# Surrogate-model predictions for real and hypothetical materials

1. Ga₅AuBe₁₀Cu₄S₂₀ in I4̄, temperature: 300: ML-r2SCAN meta-GGA isotopically pure average lattice thermal conductivity at 300 K (r2SCAN, BTE) 2.54 W/mK
2. TeO₂ (011̄1) surface in P3₂21: ML-r2SCAN meta-GGA surface formation energy 0.34 J/m^2
3. amorphous SiO2/HfO2 with an oxide layer of 75% Nb and 25% Y: ML-r2SCAN meta-GGA (remark: a learned potential made the glass; this method failed a lab check; the HfO2 is largely crystalline) ΔVth -0.183 V
4. ZnF₂ (110) surface in P4₂/mnm: ML-r2SCAN meta-GGA VBM depth below vacuum 8.50 eV
5. AgGaNbK₉As₆ in P1̄: ML-r²SCAN+rVV10 electron band mass 1.81 m₀
6. Sr2Zn7I18 in P-1: ML-r2SCAN meta-GGA E_form -0.94 eV per atom
7. KI(100) (Fm3̄m) grown on Cu₂S(101) (P4₃2₁2), fit 2: ML-r²SCAN+rVV10 with HSE06 band edges band offset VBM(KI) − VBM(Cu₂S) -1.56 eV
8. CuAu2TaTe4 in C2/c: ML-r²SCAN+rVV10 estimated VBM–CBM gap 0.97 eV
9. amorphous Ti50Hf35Sr9Ta6 oxide: ML-r²SCAN+rVV10 (remark: a learned potential made the glass) formation energy per atom -3.46 eV per atom
10. SnAg₃P₇ in P2₁/m: ML-r2SCAN meta-GGA εs 15.4
11. Sb₃Zr gate on a-Al₂O₃: ML-r2SCAN meta-GGA (remark: a learned potential made the glass) ideal work of separation with unrelaxed surfaces 0.49 J/m^2
12. Bi₂Ta₆SrO₁₉ in Pbam: ML-r²SCAN+U electron band mass 1.11 m₀